Surrogate-model predictions

When P6$_{3}$/mmc Ti$_{2}$GaN (0001) covered by Cmcm ZrSi (001) is calculated with ML-predicted r²SCAN+rVV10, the work of separation is 3.93 J/m². When P-4m2 Ga$_{2}$AsP (100) [zincblende (110)] covered by P6/mmm ZrB$_{2}$ (10-11) is calculated with ML-predicted r²SCAN+rVV10 (remark: this method failed a lab check: work of separation), the work of separation is 1.88 J/m². We ran ML-predicted r²SCAN+rVV10 on Fm-3m YB$_{12}$ (110) covered by Fm-3m InTe (100) and found that its work of separation is 1.44 J/m². We ran ML-predicted r²SCAN+rVV10 on F-43m CdSe (110) covered by P-6m2 MoP (10-10) (remark: this method failed a lab check: work of separation) and found that its work of separation is 0.73 J/m². We ran ML-predicted r²SCAN+rVV10 on Fd-3m LaRh2(100) on I-4 ZnGa2S4(100) (remark: this method failed a lab check: work of separation) and found that its work of separation is 1.96 J/m². We ran ML-predicted r²SCAN+rVV10 on Pm-3m NiAl(110) on Fm-3m NaBr(110) (remark: this method failed a lab check: work of separation) and found that its work of separation is 0.47 J/m². When P4/mmm MnGa (001) covered by Cmcm BaPd (010) is calculated with ML-predicted r²SCAN+rVV10, the work of separation is 1.55 J/m². When the Nb(110)/RbLaS2(10-14) interface is calculated with ML-predicted r²SCAN+rVV10 (remark: this method failed a lab check: work of separation), the work of separation is 1.2 J/m².